Learned estimates of DFT results for real and hypothetical materials (not calculations)

At the ML-DD-RSH-CAM with spin-orbit coupling level, MnZn₈Cu₁₆C₇O₃₂ (P1, #1) shows a predicted band gap of 3.10 eV.
At the ML-r²SCAN+rVV10 level, Ta₃Mo₁₈Tc₄Sb₄₇ (P3, #143) shows a predicted band gap of 0.00 eV.
According to ML-PBEsol + SOC, Ca₃Al₂ (C2/c, #15) has an electron-phonon resistivity at 300 K of 67 μΩ·cm.
At the ML-r²SCAN+rVV10 level, K₂ZnAs₂ (P-1, #2) (remark: without LO-TO splitting) shows a highest phonon wavenumber at q = 0 (without LO–TO splitting) of 262 cm^-1.
According to ML-r²SCAN with HSE06's shift, amorphous (Bi₀.₆₉Y₀.₃₁)₂O₃ (remark: a learned potential made the glass; this method failed a lab check) has a predicted Tauc band gap of 3.14 eV.
At the ML-RPBE level, the BiNi₁₀P₆ (210) surface (Pnma, #62) shows a *OH adsorption energy ΔE from RPBE of -0.11 eV.
At the ML-r²SCAN+rVV10 with HSE06 band edges level, a hexagonal C(0001) contact to tetragonal CuInS₂(101) (remark: this method failed a lab check) shows a Schottky barrier height for electrons of 0.01 eV.
According to ML-HSE06 + SOC, In0.4375Al0.5625As/In0.75Ga0.25As on InP(001) (remark: this method failed a lab check) has a barrier height for holes going from In₀.₄₃₇₅Al₀.₅₆₂₅As to In₀.₇₅Ga₀.₂₅As of -0.35 eV.
At the ML-r²SCAN+U+rVV10 level, Cs3BaCl7 (P4/mbm) shows a conduction-band effective mass of 8.9 m_0.
At the ML-r²SCAN+rVV10 level, rhombohedral NiTiO₃(0001) grown on cubic AlAs(111)A (remark: this method failed a lab check) shows a W_sep of 1.97 J/m².
According to ML-r²SCAN+rVV10, C₂₆H₃₄Cl₂N₆O₄ (P-1, #2) has an elastic shear modulus of 5.7 GPa.
At the ML-r2SCAN level, ZnSiAs2 (P42/m) shows a high-frequency dielectric constant of 8.8.
According to ML-r²SCAN+rVV10, hexagonal BN(0001) grown on tetragonal ZrO₂(001) (remark: this method failed a lab check) has a W_sep of 0.35 J/m².
According to ML-r²SCAN+rVV10, Zn₂SnGeP₄ (P-1, #2) has a hole effective mass mh* of 0.44 m_0.
According to ML-r2SCAN, the Mg₂PaPuO₈ (010) surface (Cmmm, #65) has an E_vac − E_VBM of 7.14 eV.
According to ML-r2SCAN, LiMgZnInO4 (I-4m2) has a r2SCAN electronic dielectric constant of 3.74.
At the ML-r2SCAN level, amorphous Sb58Ti42 oxide (remark: a learned potential made the glass) shows a formation energy per atom of -2.20 eV per atom.
At the ML-r²SCAN+rVV10 level, the TlBiS₂ (0001) surface (R-3m, #166) (from the bulk band edges) shows an E_vac − E_VBM of 4.01 eV.
According to ML-HSE06, a Mg_Al center in AgHg₂AlTe₄ (I-42m, #121) (remark: further charges may be stable) has a (0/-1) thermodynamic transition level above the valence band edge of 0.03 eV.
According to ML-r²SCAN with HSE06 band edges, a Rhᵢ center in CaRhIrO₆ (P-31c, #163) (remark: further charges may be stable) has a (0/-1) thermodynamic transition level above the valence band edge of 1.11 eV.
At the ML-r²SCAN with HSE06 band edges level, Al on Si's site in NaSi (C2/c) (remark: further charges may be stable) shows a (0/-1) thermodynamic transition level above the valence band edge of 0.68 eV.
According to ML-r²SCAN+rVV10, C6H9N3O5Se (Cc) has a predicted band gap of 3.57 eV.
According to an ML model of a dielectric-dependent hybrid + SOC, the junction between β-Al₀.₇₅In₀.₅Ga₀.₇₅O₃ and β-(Al₀.₇₅Ga₀.₂₅)₂O₃, strained to β-Al₀.₂₅In₀.₂₅Ga₁.₅O₃ (010) (remark: this method failed a lab check) has a barrier height for electrons going from β-Al₀.₇₅In₀.₅Ga₀.₇₅O₃ to β-Al₁.₅Ga₀.₅O₃ of 1.42 eV.
At the ML-r²SCAN+U level, CaCo2(P2O7)2 (P1) shows a formation energy per atom of -2.30 eV per atom.
At the ML-r2SCAN level, LiErMo₂O₈ (Imm2, #44) shows a static relative permittivity of 12.9.
According to ML-r2SCAN, Ba3GeMoO8 (R3m) has a conduction-band effective mass of 8.8 m_0.
According to ML-r2SCAN, Y₂In₄Al₅ (Cm, #8) has a formation energy per atom of -0.28 eV per atom.
According to ML-r²SCAN+rVV10, amorphous B-Ta-Ge-O (cation ratio B:Ta:Ge = 65:24:11) (remark: a learned potential made the glass) has a formation energy per atom of -2.55 eV per atom.
At the ML-r2SCAN level, SrGa₂O₄ (Pnma, #62) shows a bulk modulus K of 178 GPa.
At the ML-HSE06 level, CaLa₂Te₄ (R-3m, #166) shows a predicted band gap of 1.95 eV.
According to ML-r2SCAN, YPSe₃ (P-1, #2) has a r2SCAN electronic dielectric constant of 6.75.
According to ML-RPBE, the LaPt₂GeSb (110) surface (P-43m, #215) has a ΔE_N (RPBE) of 0.37 eV.